Estimates for ideal, clean interfaces

film of orthorhombic FeB(110) on orthorhombic CaCl$_2$(100); ML-estimated r2SCAN+rVV10 (remark: this method failed a lab check: work of separation); W$_{sep}$: 0.5 J/m2
C2/c Pd5B2(201) on Cmcm SrSn(010); ML-estimated r2SCAN+rVV10; W$_{sep}$: 2 J/m2
film of cubic Fe(110) on cubic Rb$_2$O(100); ML-estimated r2SCAN+rVV10 (remark: this method failed a lab check: work of separation); W$_{sep}$: 0.6 J/m2
film of fcc Au(110) on cubic Rb$_2$Se(111); ML-estimated r2SCAN+rVV10 (remark: this method failed a lab check: work of separation); W$_{sep}$: 0.7 J/m2
film of cubic CoGa(110) on cubic SiC$_2$N$_4$(110); ML-estimated r2SCAN+rVV10 (remark: this method failed a lab check: work of separation); W$_{sep}$: 0.4 J/m2
film of hexagonal Ti(0001) on rhombohedral SrNiF$_6$(11-20); ML-estimated r2SCAN+rVV10 (remark: this method failed a lab check: work of separation); W$_{sep}$: 6.8 J/m2
film of δ-NbN(100) on hexagonal AlB$_2$(10-12); ML-estimated r2SCAN+rVV10; W$_{sep}$: 2.9 J/m2
Fm-3m NaCl(110) on I-42d CuAlSe2(101); ML-estimated r2SCAN+rVV10; W$_{sep}$: 0.4 J/m2
film of cubic TiN(100) on hexagonal BaAg$_5$(10-10); ML-estimated r2SCAN+rVV10; W$_{sep}$: 1.2 J/m2
Cmcm Hf3AlN(001) on Pm-3m TiRe(110); ML-estimated r2SCAN+rVV10; W$_{sep}$: 4.1 J/m2
film of WC-type MoP(10-10) on hexagonal Pd$_2$Si(10-10); ML-estimated r2SCAN+rVV10; W$_{sep}$: 2.7 J/m2
film of cubic NbC(100) on cubic ZrB$_{12}$(111); ML-estimated r2SCAN+rVV10; W$_{sep}$: 3 J/m2